monoclinic AgSbSe$_{2}$ [C2/c], Se-site vacancy (V$_{Se}$), in the growth that favours it most | ML-r²SCAN with HSE06 band edges (remark: further charges may be stable) | ΔE$_{f}$(q = +2) with the Fermi energy at the VBM 0.59 eV
tetragonal PdTl$_{6}$Ca$_{3}$S$_{8}$ [I-4], S-site vacancy (V$_{S}$), in the growth that favours it most | ML-r²SCAN with HSE06 band edges (remark: further charges may be stable) | ΔE$_{f}$(q = +2) with the Fermi energy at the VBM -0.49 eV
orthorhombic AlF$_{3}$ [Cmcm], Zn atom occupying a F lattice site (Zn$_{F}$), in the growth that favours it most | ML-r²SCAN with HSE06 band edges (remark: further charges may be stable) | ΔE$_{f}$(q = +2) with the Fermi energy at the VBM -5.39 eV
BaMo3O10 [P21/c], N on O's site, in the growth that favours it most | ML-r²SCAN with HSE06 band edges (remark: further charges may be stable) | ΔE$_{f}$(q = +2) with the Fermi energy at the VBM 0.29 eV
orthorhombic Cd$_{2}$MgS$_{3}$ [Imm2], S self-interstitial (S$_{i}$), in the growth that favours it most | ML-r²SCAN+rVV10 with HSE06 band edges (remark: further charges may be stable) | ΔE$_{f}$(q = +2) with the Fermi energy at the VBM 0.84 eV
orthorhombic ZnMgTe$_{2}$ [Pmn2$_{1}$], antisite Te on the Zn sublattice (Te$_{Zn}$), in the growth that favours it most | ML-r²SCAN+rVV10 with HSE06 band edges (remark: further charges may be stable) | ΔE$_{f}$(q = +2) with the Fermi energy at the VBM 0.90 eV
triclinic B$_{2}$O$_{5}$P [P-1], P-site vacancy (V$_{P}$), in the growth that favours it most | ML-r²SCAN with HSE06 band edges (remark: further charges may be stable) | ΔE$_{f}$(q = +2) with the Fermi energy at the VBM 4.44 eV
BiAlO3 [R3c], N on O's site, in the growth that favours it most | ML-r²SCAN with HSE06 band edges (remark: further charges may be stable) | ΔE$_{f}$(q = +2) with the Fermi energy at the VBM 1.74 eV
rhombohedral ErScO$_{3}$ [R-3c], Er-site vacancy (V$_{Er}$), in the growth that favours it most | ML-r²SCAN with HSE06 band edges (remark: further charges may be stable) | ΔE$_{f}$(q = +2) with the Fermi energy at the VBM 3.79 eV
tetragonal AlGaAs$_{2}$ [I-42d], antisite As on the Ga sublattice (As$_{Ga}$), in the growth that favours it most | ML-r²SCAN+rVV10 with HSE06 band edges (remark: further charges may be stable) | ΔE$_{f}$(q = +2) with the Fermi energy at the VBM 0.13 eV
cubic Ag$_{7}$PS$_{6}$ [P2$_{1}$3], Yb atom occupying an Ag lattice site (Yb$_{Ag}$), in the growth that favours it most | ML-r²SCAN with HSE06 band edges (remark: further charges may be stable) | ΔE$_{f}$(q = +2) with the Fermi energy at the VBM -0.19 eV
rhombohedral Cd$_{4}$Te$_{3}$S [R3m], antisite Te on the Cd sublattice (Te$_{Cd}$), in the growth that favours it most | ML-r²SCAN+rVV10 with HSE06 band edges (remark: further charges may be stable) | ΔE$_{f}$(q = +2) with the Fermi energy at the VBM 1.22 eV